Approximate values: calculated results with some random noise added.

In this work, the pair binding energy (Fermi energy at the conduction band edge, energy released on pairing) for N_O–N_O in hafnon (HfO₄Si) at the approximate HSE06 level is about -0.5 eV.
Based on approximate PBE0, the pair binding energy (Sc_Hf• + Y_Hf× → (Sc_Hf-Y_Hf)•, energy released on pairing) for Y_Hf–Sc_Hf in monoclinic HfO₂ (P2₁/c) (remark: the host may rearrange around Sc_Hf–Y_Hf(+1); the host may rearrange around Sc_Hf(+1)) is estimated at 1.5 eV.
What does approximate HSE06 give for the pair binding energy (Fermi energy at mid-gap, energy released on pairing) of Zn_Ga–In_Ga in zinc-blende AsGa? -0.35 eV.
Question: For V_O–F_O in hexagonal GeO₂ (remark: F_O–v_O(+3) may not be converged), what is the pair binding energy (F_O• + V_O•• → (F_O-V_O)•••, energy released on pairing) in approximate r2SCAN? Answer: about -0.56 eV.
Going by approximate r2SCAN, the pair binding energy (P_Ge• + V_Ge′′′ → (P_Ge-V_Ge)′′, energy released on pairing) for V_Ge–P_Ge in diamond-cubic Ge (Fd-3m) should be about 1.6 eV.
For V_Ga–Hf_Ga in β-Ga₂O₃ (remark: Hf_Ga–v_Ga can rearrange into a lower defect; v_Ga can rearrange into a lower defect), the pair binding energy (Fermi energy at the conduction band edge, energy released on pairing) at the approximate HSE06 level of theory is about 1.47 eV.
Our approximate HSE06 estimate of the pair binding energy (C_Si× + Ge_Si× → (C_Si-Ge_Si)×, energy released on pairing) for Ge_Si–C_Si in alpha-quartz O₂Si (P3₂21) is about 0.27 eV.
The pair binding energy (Sb_Ge• + Si_Ge× → (Sb_Ge-Si_Ge)•, energy released on pairing) that approximate PBE0 assigns to Si_Ge–Sb_Ge in rutile GeO₂ is -0.22 eV.
Our approximate r2SCAN estimate of the pair binding energy (La_Al× + Zn_Al′ → (La_Al-Zn_Al)′, energy released on pairing) for Zn_Al–La_Al in alpha-Al₂O₃ is 0.39 eV.
At the approximate HSE06 level, the pair binding energy (Fermi energy at mid-gap, energy released on pairing) for Ag on Zn's site next to a vacancy of S in zinc-blende ZnS (F-43m) is 1.4 eV.
Result for V_Sn–V_O in rutile O₂Sn (P4₂/mnm) (remark: v_O–v_Sn(+2) can rearrange into a lower defect; the host may rearrange around v_O–v_Sn(+2); a lower state of v_O–v_Sn(+2) may be missing; v_O–v_Sn can rearrange into a lower defect; v_Sn(0) can rearrange into a lower defect; the host may rearrange around v_Sn(0); v_Sn can rearrange into a lower defect), approximate HSE06 level, pair binding energy (V_O•• + V_Sn× → (V_O-V_Sn)••, energy released on pairing): about 2.01 eV.
Based on approximate HSE06, the pair binding energy (C_Al• + V_Al′ → (C_Al-V_Al)×, energy released on pairing) for V_Al–C_Al in alpha-Al₂O₃ (remark: v_Al can rearrange into a lower defect) is estimated at 2.23 eV.
Q: What is the approximate r2SCAN pair binding energy (Si_Hf•• + Si_Hf•• → (Si_Hf-Si_Hf)••••, energy released on pairing) for Si_Hf–Si_Hf in zircon-type HfO₄Si (remark: Si_Hf–Si_Hf(+4) may not be converged; the host may rearrange around Si_Hf(+2))? A: 1.12 eV.
